Estimates, from a fitted model

Columns: ML-estimated highest Γ-point phonon frequency [wavenumbers]; ML-estimated formation enthalpy [eV per atom]; ML-estimated bulk modulus [GPa]; ML-estimated thermal conductivity [W/m·K]
Ca₂CoTeSe₆: 267 -0.94 45 0.83
cubic ZnCr₂S₃.₉₂Se₀.₀₈ [Fd3̄m, #227]: 396 -0.97 90 4.09
BaY2HgO5: 667 -3.00 110 1.60
NaRb₂InCl₆: 304 -1.95 21 0.94
LuZnO₃: 657 -2.79 160 7.5
Ca₂ErCl₇: 300 -2.67 23 1.29
K₄Al₃ZnP₅: 452 -0.74 37 2.20
TaTl₃Se₄: 251 -0.59 22 0.339
Nd₄Y₄Ga₃Co₃O₂₁: 712 -2.96 170 2.26
monoclinic Yb₃Cu₄Pb₄ [C2/m, #12]: 183 -0.33 65 25.1
SbTeF4 [P21/c]: 513 -1.96 20 1.01
CsAg(MgN)2: 604 -0.47 53 2.36
Li₄Ho₂Mn₂W₄O₁₉: 881 -2.62 120 2.03
Cs₃NbCl₈: 335 -1.98 12 0.51
KGeSe₃: 313 -0.73 16 0.98
Na₂ReF₆: 640 -2.65 37 1.64
K₄CdBr₆: 178 -1.80 15 0.64
KNiH₃: 1316 -0.20 45 23.9
AsNO: 999 -0.47 39 11.8
Ba5Co2As4H2O18: 1399 -2.21 66 1.60
VFeBi₀.₉Tb₀.₁PbO₆: 782 -1.81 73 1.52
GdFe₃(AuO₃)₄: 671 -1.18 150 4.01
monoclinic Ga₁.₆₁Fe₀.₃₉O₃ [C2/m, #12]: 763 -2.12 190 8.2
Bi2(TeO4)3: 807 -1.17 100 3.08